Approximate values: calculated results with some random noise added.

The entry for S on O's site next to Zn on Ga's site in beta-Ga2O3 (C2/m) records the approximate HSE06 hybrid DFT transition level (3+/1+) above E$_v$ as 1.63 eV.
As for the hydrogen interstitial neighboring a vacancy on the zirconium sublattice in zircon (ZrSiO$_4$) (remark: the host may rearrange around v_Zr–H_i(+2); a lower state of v_Zr–H_i(+2) may be missing; the host may rearrange around v_Zr–H_i(+1)), the double donor level (2+/1+) above E$_v$ with approximate HSE06 hybrid DFT comes out at 1.07 eV.
Property: donor level (1+/0) above E$_v$; system: a vacancy on the carbon sublattice neighboring an arsenic dopant on a silicon site in 4H-SiC (P6$_3$mc); approximate r2SCAN meta-GGA value: about 1.5 eV.
Method: approximate HSE06 hybrid DFT; property: acceptor level (0/1−) above E$_v$; structure: a rhenium dopant on a molybdenum site neighboring a fluorine dopant on a sulfur site in 2H-MoS$_2$ (P6$_3$/mmc); value: 1.48 eV.
For a vacancy on the oxygen sublattice neighboring a fluorine dopant on an oxygen site in β-Ga$_2$O$_3$, approximate r2SCAN meta-GGA gives the transition level (3+/1+) above E$_v$ as 1.57 eV.
The approximate HSE06 hybrid DFT value of the acceptor level (0/1−) above E$_v$ for the hydrogen interstitial neighboring the vacancy in diamond (C) is about 2.11 eV.
The approximate r2SCAN meta-GGA number for the double acceptor level (1−/2−) above E$_v$ of a vacancy on the oxygen sublattice neighboring a silicon dopant on a hafnium site in orthorhombic HfO$_2$ (Pca2$_1$) is about 4.31 eV.
Using approximate r2SCAN meta-GGA, we find that the transition level (0/2−) above E$_v$ for the hydrogen interstitial neighboring a carbon dopant on a nitrogen site in sinoite (Si$_2$N$_2$O) (remark: C_N–H_i(-2) is lower with its parts further apart) is 5.62 eV.
For a titanium dopant on an aluminum site neighboring a silicon dopant on an aluminum site in alpha-Al$_2$O$_3$ (R$\bar{3}$c), the transition level (3−/4−) above E$_v$ at the approximate HSE06 hybrid DFT level of theory is 7.37 eV.
The table lists the approximate r2SCAN meta-GGA transition level (2+/0) above E$_v$ for O on N's site next to O on N's site in beta-Si3N4 (P63/m) as 2.01 eV.
Going by approximate PBE0, the triple donor level (3+/2+) above E$_v$ for a vacancy on the oxygen sublattice neighboring a fluorine dopant on an oxygen site in rhombohedral LaAlO$_3$ (R$\bar{3}$c) should be 3.61 eV.
